Formula, Space group, Method, Lattice contribution to the static dielectric constant
SbOF3, P-1, ML-r2SCAN and r2SCAN+rVV10, 2.85
MgRu2O6, Pnma, ML-r2SCAN and HSE06, 27.5
LaYW3O12, P-42_1m, ML-r2SCAN and HSE06, 4.23
Co3O7, C2/c, ML-r2SCAN+U and HSE06, 4.46
SiSn2GeAs2S12, Cmc2_1, ML-r²SCAN, 4.22
Ba3TaNbNiO9, P63/mmc, ML-r2SCAN+U and HSE06, 21.8
C3H7O2N, P-1, ML-r2SCAN and r2SCAN+rVV10, 1.24
Ba3SiO, Imma, ML-r2SCAN and r2SCAN+rVV10, 25.5
SrCo(PO4)2, R-3, ML-r2SCAN+U and HSE06, 8.8
NaMnZnCr2F10, P-31c, ML-r2SCAN+U and HSE06, 3.70
Ca2Sn(OH)8, P21/c, ML-r²SCAN, 5.5
La2NiOsO6, P21/c, ML-r2SCAN and HSE06, 14.7
Cs2HgSe2, Pbam, ML-r2SCAN and r2SCAN+rVV10, 2.96
Cs2MgVGaF12, Pm, ML-r2SCAN+U and HSE06, 4.8
HgFeF6, R-3, ML-r2SCAN and HSE06, 5.0
Na2CuO2, Immm, ML-r2SCAN and HSE06, 3.34
La3AuGeS7, P6_3, ML-r²SCAN, 8.9
Li3VSe4, P-43m, ML-r2SCAN and r2SCAN+rVV10, 1.09
Ti2Hg2PdS16, P-1, ML-r2SCAN+U+rVV10 and HSE06, 3.43
ZnWF6, R-3, ML-r2SCAN+U and HSE06, 3.93
Sc2Si2O7, P21/c, ML-r²SCAN, 6.8
Ca2TaSe5, Cm, ML-r2SCAN and r2SCAN+rVV10, 6.9
AgCrZnF6, C2/c, ML-r2SCAN+U and HSE06, 3.60
V3O7, Pmmn, ML-r2SCAN+U+rVV10 and HSE06, 8.6
CaIrF6, R-3, ML-r2SCAN+U and HSE06, 2.58
BAsO4, I222, ML-r2SCAN and r2SCAN+rVV10, 2.59
AgGaO2, P6_3/mmc, ML-r²SCAN, 5.1
CdGaAlTeS3, R3, ML-r2SCAN and r2SCAN+rVV10, 3.01
Ca6CdSn(BO3)6, R-3, ML-r²SCAN, 8.5
BaAg2Pb4Se6S, I222, ML-r2SCAN and r2SCAN+rVV10, 47
CaPr3Zn2AuO9, P2_1/m, ML-r²SCAN, 14.4
In4S4Br3ClO12, I4_1md, ML-r²SCAN, 6.3